Estimated by a model fitted to DFT

estimated r²SCAN+rVV10 run on CuPN2(101) covered by SiC(110) (F-43m) finished: work of separation = 3.23 J m⁻²
estimated r²SCAN+rVV10 run on TmOI(001) covered by Ti5Si3(10-10) (remark: this method failed a lab check: work of separation) finished: work of separation = 0.92 J m⁻²
estimated r²SCAN+rVV10 run on VB2(10-12) covered by Cr5B3(112) finished: work of separation = 5.23 J m⁻²
estimated r²SCAN+rVV10 run on Co2AlSi2(11-20) covered by NbAs(001) finished: work of separation = 4.22 J m⁻²